Machine-learning estimates, not calculations

At the estimated r²SCAN+rVV10 level, cubic HfRu (110) deposited on cubic ZrB12 (111) shows a work of separation of 5.29 J/m^2. At the estimated r²SCAN+rVV10 level, Fd-3m NdPt2(110) on C2/m Pt3Si(10-1) shows a work of separation of 3.75 J/m^2. At the estimated r²SCAN+rVV10 level, C15 MgCu2 (110) deposited on cubic Ag2O (100) (remark: this method failed a lab check: work of separation) shows a work of separation of 3.34 J/m^2. At the estimated r²SCAN+rVV10 level, hexagonal MnSb (10-10) deposited on SiO2 (100) [P41212] (remark: this method failed a lab check: work of separation) shows a work of separation of 1.54 J/m^2. At the estimated r²SCAN+rVV10 level, tetragonal PbClF (001) deposited on cubic MgS (100) shows a work of separation of 0.28 J/m^2. According to estimated r²SCAN+rVV10, orthorhombic Hf3AlN (010) deposited on tetragonal NbAs (001) has a work of separation of 4.61 J/m^2. At the estimated r²SCAN+rVV10 level, monoclinic Pd7Se2 (10-1) deposited on orthorhombic InPO4 (011) (remark: this method failed a lab check: work of separation) shows a work of separation of 1.18 J/m^2. At the estimated r²SCAN+rVV10 level, γ′-Cu3Al (100) deposited on marcasite-type CuSe2 (010) shows a work of separation of 1.21 J/m^2. According to estimated r²SCAN+rVV10, rhombohedral MoB2 (10-14) deposited on cubic PbTe (111) (remark: this method failed a lab check: work of separation) has a work of separation of 1.19 J/m^2. According to estimated r²SCAN+rVV10, B2 TbMg (100) deposited on orthorhombic Cr3C2 (001) has a work of separation of 3.67 J/m^2. At the estimated r²SCAN+rVV10 level, Ni(001) on TiC(110) (rock salt structure) (remark: this method has passed no lab check, and failed one on pairs that react) shows a work of separation of 4.98 J/m^2. According to estimated r²SCAN+rVV10, I4/mmm BaO2(001) on Pnma SrCO3(101) has a work of separation of 0.46 J/m^2.